In place of calculations or measurements, all entries below give a machine-learned model's estimate of what the named method would yield. Some random noise has been added.

Entry for the Cl_{O}–Ta_{Al} complex in rhombohedral lanthanum aluminate: surrogate HSE Eb (neutral defects, positive if bound) = -1.1 eV.
This section concerns the Ta-Nb pair (Ta_i–Nb_i) in c-boron nitride, whose Eb (positive = bound) for neutral pair from neutral constituents in surrogate HSE is about 3.4 eV.
At the surrogate HSE level, the association energy (neutral defects, energy released on pairing) for a Ba–vacancy defect pair (BaGa–VGa) in beta-Ga2O3 is 3.2 eV.
Estimated E_bind for neutral defects (positive if bound) for Te on O's site next to interstitial Ti in HfSiO4 (I41/amd) (surrogate HSE): about 0.57 eV.
According to surrogate HSE, the binding energy for neutral defects (energy cost of separating the pair) for a defect pair of an In-on-Ga substitution and the Ga vacancy (InGa–VGa) in zinc-blende GaP (F-43m, no. 216) equals about 0.4 eV.
The Eb (neutral pair from neutral constituents, energy released on pairing) obtained with surrogate HSE for Hf_Ga–V_P in zincblende GaP (#216) is 1.46 eV.
Modelling interstitial Ag paired with substitutional As on the O site (Agᵢ–As_O) in monoclinic zirconia with surrogate HSE, one finds that the pairing energy (positive if bound) for neutral defects is 3.1 eV.
The binding energy E$_b$ (neutral defects, energy cost of separating the pair) obtained with surrogate HSE for a nearest-neighbor Pt$_{\mathrm{i}}$–Sn$_{\mathrm{Si}}$ pair in β-silicon nitride is 1.10 eV.
Note on the Si-Cl pair (Si_N–Cl_i) in wurtzite gallium nitride: binding energy (positive if they attract) (between neutral defects) with surrogate HSE is 2.76 eV.
Note on the (Cr_i + C_O) complex in magnesium oxide (MgO) (Fm-3m): binding energy of the complex for neutral defects (positive means attraction) with surrogate HSE is about 7.05 eV.
This section concerns the Mo-S pair (Mo_Sr–S_O) in tetragonal strontium titanate, whose Eb (> 0 is attractive) for neutral pair from neutral constituents in surrogate HSE is 0.92 eV.
If surrogate HSE is used for the (Cu<sub>Mg</sub>–Sb<sub>O</sub>) defect complex in rock-salt MgO, the resulting E<sub>bind</sub> for neutral defects (energy cost of separating the pair) is 1.6 eV.
Here the E_bind for neutral pair from neutral constituents (positive = bound) for the Bi(O)–Pt(Si) pair in alpha-quartz silicon(IV) oxide is given by surrogate HSE as 4.1 eV.
Note on Hf substituting for Si next to Sb substituting for C in zinc-blende SiC: binding energy (positive if they attract) (between neutral defects) with surrogate HSE is 0.1 eV.
The predicted binding energy (positive if they attract) (between neutral defects) for Sr on Ti's site next to Te on O's site in anatase TiO2 (I41/amd), using surrogate HSE, is about 2.00 eV.
Surrogate HSE puts the binding energy (positive if they attract) (between neutral defects) for a substitutional Sb impurity at the N site neighboring an Ag interstitial defect in beta-Si3N4 at -0.8 eV.
The surrogate HSE data give the complex binding energy (neutral pair from neutral constituents, positive means attraction) for the Sb-vacancy pair (SbW–VW) in 2H-tungsten(IV) sulfide (No. 194) as 0.7 eV.
The table lists the surrogate HSE pair binding energy (energy of the isolated neutral defects minus that of the neutral pair) for a single Ag atom replacing Te as a nearest neighbour of a single Cl adatom in MoTe2 monolayer as 2.0 eV.
